Machine-learning estimates, not calculations

zinc blende GaP, Be replacing Ga paired with Te replacing P; surrogate hybrid DFT (HSE06); complex binding energy (> 0 is attractive) for (Be_Ga–Te_P)[0] formed from Be_Ga[1-] + Te_P[1+] 0.7 eV
C (Fd-3m, #227), substitutional Sc dopant paired with an interstitial F atom; surrogate hybrid DFT (HSE06); complex binding energy (> 0 is attractive) for neutral pair from neutral constituents 3.83 eV
rock salt MgO, Sn replacing Mg paired with an O monovacancy; ML-predicted hybrid DFT (HSE06); complex binding energy (> 0 is attractive) for (Sn_Mg–V_O)[4+] formed from Sn_Mg[2+] + V_O[2+] -1.95 eV
β-Ga₂O₃ (C2/m, #12), Li replacing Ga paired with an interstitial Cl atom; ML-estimated hybrid DFT (HSE06); complex binding energy (> 0 is attractive) for (Li_Ga–Clᵢ)[2+] formed from Li_Ga[1+] + Clᵢ[1+] 1.33 eV